This document contains no calculations or measurements, only machine-learned estimates of what each named method would give. Some random noise has been added.

Method: ML-HSE06; property: pairing energy (positive means attraction) for neutral defects; structure: Be on Ti's site next to Na on Ti's site in rutile TiO2 (P42/mnm); value: -1.51 eV.
ML-HSE06 puts the pair binding energy (energy cost of separating the pair) for neutral defects for the tantalum–fluorine complex (Ta_i–F_i) in gallium(III) antimonide at 1.2 eV.
Evaluating the complex binding energy (positive = bound) for neutral pair from neutral constituents for the Cr interstitial complexed with the Li interstitial in rhombohedral lanthanum aluminate with ML-HSE06 gives 1.5 eV.
System: the (Cr_i + Mo_i) complex in ZnTe; functional: ML-HSE06; binding energy (neutral defects, isolated defects minus complex): about 2.42 eV.
Density functional theory with ML-HSE06 puts the binding energy Eb (energy cost of separating the pair) for neutral pair from neutral constituents for Au on Sn's site next to Cr on Sn's site in rutile SnO2 (P42/mnm) at 0.8 eV.
For a pair made of interstitial N and interstitial Zn in cubic ZnTe, ML-HSE06 gives the E_b for neutral defects (positive = bound) as about 3.15 eV.
The binding energy (positive if they attract) (between neutral defects) obtained with ML-HSE06 for Ta at the Ge position next to vanadium at an interstitial site in α-quartz GeO2 is 0.2 eV.
With the ML-HSE06 functional, the binding energy (> 0 is attractive) for neutral defects for the Agᵢ-Zrᵢ complex in θ-aluminum oxide (C2/m) works out to 0.11 eV.
For the binding energy (neutral defects, energy released on pairing) of Mn on Si's site next to interstitial C in 3C-SiC (F-43m), ML-HSE06 yields about 2.26 eV.
Estimated complex binding energy for neutral defects (isolated defects minus complex) for Pd on Si's site next to Sb on Hf's site in HfSiO4 (I41/amd) (ML-HSE06): about 6.0 eV.
The ML-HSE06 functional places the binding energy (separated minus paired, all defects neutral) for a complex of the As-on-Mo substitution and an extra Na atom on the monolayer at nearest-neighbour separation in ML MoSe2 at 2.02 eV.
For the binding energy (positive if they attract) (between neutral defects) for the Sc interstitial complexed with As-site Si in aluminum arsenide, the ML-HSE06 value is 2.58 eV.
